Estimates, from a fitted model

Product: NaTaV2S10
ML-estimated band gap: 1.55 eV
Subject: KLiZnO2 ML-estimated fundamental gap
Hi, the value is 3.96 electron volts.
Correction: the ML-estimated band gap of In4Zn5Te4S7 is 2.17 electron-volts.
RbSn0.5Ge0.5AsS5 (P2_1/c) is known to have a room-temperature ML-estimated bandgap of 2.25 eV.